crystal, functional, remark, density [g/cm³]
amorphous 50.6GeO2·23.5In2O3·25.9SnO2, ML-r²SCAN+rVV10, a learned potential made the glass, 5.8